| Crystal | Symmetry | Theory | High-frequency dielectric constant ε∞ |
|---|---|---|---|
| Rb3BP2 | C2/c | ML-HSE06 | 3.94 |